Estimated by a model fitted to DFT

Q: What does ML-predicted HSE06 give for the Na_Hf-Y_Hf pair in HfO2 (Pca21) (remark: shallow levels aren't counted)?
A: The position of the 0/-1 level above the VBM is 0.97 eV.